Output of a DFT surrogate for materials that may not exist:

ML-hybrid DFT (HSE06) run on ZnTiO3 (space group R3c, #161), substitutional Nb impurity at the Ti site (Nb_Ti) (remark: further charges may be stable) finished: transition level above valence band (+1/0) = 3.90 eV
ML-r²SCAN with HSE06 band edges run on Cs3PO3S (space group P2_1/m, #11), substitutional F impurity at the S site (F_S) (remark: further charges may be stable) finished: transition level above valence band (+1/0) = 3.15 eV
ML-hybrid DFT (HSE06) run on ordered Mg0.4Zn0.6Se (space group I-4m2, #119), native Se interstitial (Se_i) (remark: further charges may be stable) finished: transition level above valence band (+1/0) = 0.41 eV
ML-hybrid DFT (HSE06) run on SbI3 (space group R-3), interstitial Li (remark: further charges may be stable) finished: transition level above valence band (+1/0) = 2.16 eV
ML-r²SCAN with HSE06 band edges run on Ag2InAlO4 (space group P-3m1, #164), H interstitial defect (H_i) (remark: further charges may be stable) finished: transition level above valence band (+1/0) = 1.97 eV
ML-r²SCAN+rVV10 with HSE06 band edges run on Mg3Se2S (space group Cc, #9), substitutional Cl impurity at the S site (Cl_S) (remark: further charges may be stable) finished: transition level above valence band (+1/0) = 3.70 eV
ML-DD-RSH-CAM run on SrIn2As2 (space group P63/mmc), As vacancy (remark: further charges may be stable) finished: transition level above valence band (+1/0) = 0.15 eV
ML-r²SCAN+rVV10 with HSE06 band edges run on Y2Se3 (space group Fddd, #70), substitutional La impurity at the Y site (La_Y) (remark: further charges may be stable) finished: transition level above valence band (+1/0) = 0.01 eV
ML-r²SCAN with HSE06 band edges run on FrAu (space group Pm-3m), O on Fr's site (remark: further charges may be stable) finished: transition level above valence band (+1/0) = 0.23 eV
ML-r²SCAN with HSE06 band edges run on YBi2OsO7 (space group Amm2, #38), O vacancy defect (Vac_O) (remark: further charges may be stable) finished: transition level above valence band (+1/0) = 1.52 eV
ML-hybrid DFT (HSE06) run on RbB2SbSe3 (space group Cmc2_1, #36), substitutional N impurity at the Sb site (N_Sb) (remark: further charges may be stable) finished: transition level above valence band (+1/0) = 0.25 eV
ML-DD-RSH-CAM run on NaZn2(BO3)Cl2 (space group R32), Cl vacancy (remark: further charges may be stable) finished: transition level above valence band (+1/0) = 6.37 eV
ML-r²SCAN+rVV10 with HSE06 band edges run on WS2 (space group R3m, #160), substitutional Re impurity at the W site (Re_W) (remark: further charges may be stable) finished: transition level above valence band (+1/0) = 1.14 eV
ML-hybrid DFT (HSE06) run on ordered Ba0.5Ca0.5Te2 (space group P4/nbm, #125), substitutional I impurity at the Te site (I_Te) (remark: further charges may be stable) finished: transition level above valence band (+1/0) = 0.07 eV
ML-hybrid DFT (HSE06) run on TbPO4 (space group I4_1/amd, #141), substitutional Zr impurity at the Tb site (Zr_Tb) (remark: further charges may be stable; 4f levels left out) finished: transition level above valence band (+1/0) = 5.13 eV
ML-r²SCAN with HSE06 band edges run on ZnSb2O6 (space group P4_2/mnm, #136), substitutional F impurity at the O site (F_O) (remark: further charges may be stable) finished: transition level above valence band (+1/0) = 2.75 eV
ML-hybrid DFT (HSE06) run on Ba4Sn3O10 (space group I4/mmm, #139), substitutional Pm impurity at the Ba site (Pm_Ba) (remark: further charges may be stable; 4f levels left out) finished: transition level above valence band (+1/0) = 3.16 eV
ML-hybrid DFT (HSE06) run on Zn2AlPC4 (space group I-4, #82), antisite C on the Zn sublattice (C_Zn) (remark: further charges may be stable) finished: transition level above valence band (+1/0) = 1.17 eV
ML-DD-RSH-CAM run on CaSeO4 (space group Pnma, #62), native O interstitial (O_i) (remark: further charges may be stable) finished: transition level above valence band (+1/0) = 3.39 eV
ML-DD-RSH-CAM run on As2S3 (space group P-1), Se on As's site (remark: further charges may be stable) finished: transition level above valence band (+1/0) = 1.30 eV
ML-hybrid DFT (HSE06) run on BaZn(CO3)F2 (space group P63/m), Cr on Zn's site (remark: further charges may be stable) finished: transition level above valence band (+1/0) = 3.70 eV
ML-hybrid DFT (HSE06) run on AgZn2GaO4 (space group I-42m, #121), substitutional Sr impurity at the Ag site (Sr_Ag) (remark: further charges may be stable) finished: transition level above valence band (+1/0) = 1.59 eV
ML-hybrid DFT (HSE06) run on ordered Cd0.75Zn0.25Se (space group P-43m, #215), substitutional F impurity at the Se site (F_Se) (remark: further charges may be stable) finished: transition level above valence band (+1/0) = 1.68 eV
ML-r²SCAN with HSE06 band edges run on ordered Ba0.5Ca0.5O2 (space group P4/mbm, #127), Ba vacancy defect (Vac_Ba) (remark: further charges may be stable) finished: transition level above valence band (+1/0) = 0.51 eV